Estimates, from a fitted model

Each compound, then its ML-estimated characteristic Debye temperature [kelvin]
Sr4Ir3O10 = 340
Na0.17Al0.98Si1.83Ga0.014 = 494
DyRu2Sn2 = 250
CrIO = 240
Zn6Cl3O2 = 230
Y0.92La0.08 = 223
Li2PdO4 = 455
KTi2Sb3 = 198